Machine-learning estimates, not calculations

| Formula | Functional | Work of interfacial separation [J/m2] |
|---|---|---|
| MoSi2(001) on a Na(100) substrate | surrogate r2SCAN+rVV10 | 1.4 |
| ZrTe5(010) on an YbSi2(11-20) substrate | surrogate r2SCAN+rVV10 | 0.6 |